Predictions of a model fitted to DFT for real and hypothetical materials (not first-principles results)

Compound, Symmetry, System, Method, Remark, Result
cesium gold fluoride CsAu2F7, C2/c, "point defect O_F, at the chemical potential limit most favorable to the defect", ML-r²SCAN with HSE06 band edges, further charges may be stable, formation energy for E_F in the middle of the band gap 1.7 eV
a-B0.37Si0.3Ti0.18Ta0.15O1.89, -, -, ML-r²SCAN+rVV10, a learned potential made the glass, mass density 3.3 g cm⁻³
palladium diselenide monolayer on a hafnium nitride (100) electrode, -, -, ML-r²SCAN+rVV10, -, W_ad (unrelaxed) 3.7 J/m^2
indium tin selenide InSn2Se4, I-42d, "point defect V_Se^0, under selenium-rich conditions", ML-r²SCAN+rVV10, -, formation energy E_f 1.2 eV